Au(001) on rutile-type GeO2(110) was studied in ML-r²SCAN+rVV10 with HSE06 band edges, where its electron barrier equals 0.50 eV.